Estimates for ideal, clean interfaces

[ML-r2SCAN+rVV10] BaO(100) on CuRhO2(01-12): W_sep = 1.06 J/m2
[ML-r2SCAN+rVV10] W2C(101) on NbP(101): W_sep = 4.27 J/m2
[ML-r2SCAN+rVV10] tetragonal MoO2(001) on ZrPtGe(100): W_sep = 3.57 J/m2
[ML-r2SCAN+rVV10] Ag2O3(010) on InSe(0001) [P63/mmc]: W_sep = 0.62 J/m2
[ML-r2SCAN+rVV10] ScPt3(111) on ScAl3N4(010) [wurtzite (11-20)] (remark: this method failed a lab check: work of separation): W_sep = 2.3 J/m2
[ML-r2SCAN+rVV10] SrTiO3(110) on Si(110): W_sep = 1.81 J/m2
[ML-r2SCAN+rVV10] Rh(111)/CeO2(110) (fluorite type) interface (remark: this method failed a lab check: a work of adhesion's change between two substrates): W_sep = 1.64 J/m2
[ML-r2SCAN+rVV10] RuO2(110) on SrSn(010): W_sep = 1.91 J/m2